Machine-learning estimates, not calculations

formula	symmetry	system	functional	remark	result
fcc Pt	-	S_Pt bound to a nearest-neighbour Pt vacancy	surrogate r2SCAN	-	rate-limiting migration barrier 0.65 eV
beta-Ga2O3	C2/m	one N atom in an interstitial position adjacent to an interstitial Ga atom	surrogate HSE06	-	reaction energy gain for Ga_i(+3) + N_i(+1) → Ga_i–N_i(+4) -0.67 eV
α-Al2O3	-	Li_Al substitution next to an Al vacancy	ML-HSE06	-	binding energy (positive if they attract) (Li_Al(+1) + v_Al(+2) → Li_Al–v_Al(+3)) 0.45 eV
monoclinic HfO2	-	Cd on Hf's site next to Cd on Hf's site	ML-HSE06	shallow levels aren't counted	position of the +1/0 level above the VBM 0.27 eV
SiC	P63mc	As on Si moving with a neighbouring V_Si carrying total charge +2, 4H	surrogate r2SCAN	-	migration energy 5.77 eV
bixbyite In2O3	-	single Cu interstitial in the first coordination shell of an empty O lattice site	ML-predicted HSE06	shallow levels aren't counted	energy of the +3/+1 transition above the valence band top 2.03 eV
diamond-cubic Ge	-	first-neighbour pair formed by the H_i defect and one Pd atom in place of a host Ge atom	surrogate HSE06	shallow levels aren't counted	transition level below conduction band (+1/0) 0.67 eV
cuprite Cu2O	-	interstitial vanadium diffusion, +3 charge state	ML-predicted r²SCAN	-	migration barrier 0.79 eV
zinc-blende GaP	-	S substituting for P with one F atom in an interstitial position as its nearest neighbour	surrogate HSE06	-	defect-pair binding energy for S_P(+1) + F_i(-1) → S_P–F_i(0) 0.59 eV
HfSiO4	I41/amd	indium on the silicon site next to tungsten substituting for hafnium	estimated HSE06	-	binding energy of the complex formed via In_Si(-1) + W_Hf(-1) → In_Si–W_Hf(-2) 0.03 eV
crystalline InGaZnO4, with Ga and Zn ordered in rows	-	Sc-on-Zn substitution directly beside substitutional Sr on the Ga site	ML-estimated HSE06	-	binding energy (attraction positive) for Sc_Zn(+1) + Sr_Ga(+1) → Sc_Zn–Sr_Ga(+2) -0.1 eV
anatase TiO2	-	interstitial Zr atoms carrying total charge +2	ML-r2SCAN	-	energy barrier for diffusion (excluding formation) 1.37 eV
antiferrodistortive SrTiO3	-	W-on-Ti substitution adjacent to interstitial Cl	estimated HSE06	-	binding energy of the complex formed via W_Ti(+1) + Cl_i(-1) → W_Ti–Cl_i(0) 0.13 eV
wurtzite GaN	-	Cr_i defect in the first coordination shell of Na substituting for Ga	estimated HSE06	shallow levels aren't counted	+2/+1 level below the conduction band minimum 2.69 eV
C	Fd-3m	Zr at a site normally held by C adjacent to the Cl-on-C substitution	ML-estimated HSE06	shallow levels aren't counted	ε(+2/+1) referenced to the valence band edge 1.97 eV
diamond cubic Si	Fd-3m	first-neighbour pair formed by a single Ag atom replacing Si and the Pt_Si substitutional defect	surrogate HSE06	-	pair binding energy (Ag_Si(0) + Pt_Si(0) → Ag_Si–Pt_Si(0)) 1.54 eV
α-quartz SiO2	-	complex of a single O interstitial and Na substituting for Si at nearest-neighbour separation	surrogate HSE06	shallow levels aren't counted	E(-3/-4) − E_VBM 6.67 eV
2H-WS2	P63/mmc	substitutional Ta on the W sublattice beside Ca in place of one W atom	ML-estimated HSE06	shallow levels aren't counted	-2/-3 transition level relative to the CBM (downward) 0.22 eV
ZnS	-	Zn-site W with an adjacent Zn vacancy [0], zinc-blende	surrogate r2SCAN	-	diffusion barrier 1.91 eV
TiC	Fm-3m	Cu_C–V_C complex, rock-salt	ML-estimated r2SCAN	-	activation energy for migration 4.54 eV
zinc-blende BAs	-	La at a site normally held by B in the first coordination shell of a single Ti atom replacing B	ML-HSE06	-	binding energy (positive if they attract) (La_B(0) + Ti_B(0) → La_B–Ti_B(0)) 0.21 eV
tetragonal ZrO2	-	In_Zr + V_Zr complex [-5]	ML-predicted r2SCAN	-	energy barrier for diffusion (excluding formation) 2.84 eV
wurtzite AlN	-	Na interstitial beside S substituting for N	estimated HSE06	-	binding energy when E_F lies at the valence band's top -0.48 eV
zinc-blende GaAs	F-43m	complex of Ge at a Ga site and a Ga vacancy	estimated HSE06	shallow levels aren't counted	thermodynamic 0/-1 level above the valence band 0.21 eV
hexagonal La2O3	-	interstitial O atom and the Zn_La substitutional defect side by side	ML-estimated HSE06	shallow levels aren't counted	-1/-3 charge-state transition energy above the VBM 2.27 eV
rutile SnO2	-	Ti in place of one Sn atom beside Ge on the Sn site	ML-predicted HSE06	-	E_B (neutral) 0.03 eV
Hf0.5Zr0.5O2 in hafnia's polar orthorhombic form, with Hf and Zr in alternate (001) planes	-	1NN complex of substitutional Fe on the Hf site with substitutional F on the O site	surrogate HSE06	shallow levels aren't counted	location of ε(+2/+1) above the valence band edge 0.62 eV
ZnSe	F-43m	tantalum migration by the vacancy mechanism, zinc-blende, on Zn's site, paired with a vacancy of Zn, charge +1	surrogate HSE06	-	migration barrier 1.75 eV
zinc-blende SiGe	-	single Au atom replacing Ge adjacent to P occupying one Si site, an ordered alloy	surrogate HSE06	shallow levels aren't counted	thermodynamic charge transition level (-1/-2) from the valence band 1.08 eV
β-Si3N4	-	C_Si-Y_Si complex	ML-HSE06	-	charge-neutral pair binding energy 1.55 eV